ML-r²SCAN+U predicts that CaNi₃As₄O₁₄ (P2₁/c) (remark: without LO-TO splitting) has a maximum zone-center phonon frequency (no LO-TO splitting) of 937 1/cm.
ML-r²SCAN+U gives Cd₆Mn₅TiO₁₃ (Fdd2) (remark: without LO-TO splitting) a maximum zone-center phonon frequency (no LO-TO splitting) of 658 1/cm.